Estimated by a model fitted to DFT

Calculations on a C substitutional on O neighboring a Se substitutional on O in HfO2 in Pca21 with ML-predicted HSE (remark: shallow levels aren't counted) yield a transition level (0/2-) above Ev of 3.68 eV.